Estimates from a network trained on simulations for possibly hypothetical materials.

ML-r²SCAN gives the RaZn2Si2O7(010) surface in #63 a surface energy σ of 0.8 J m⁻².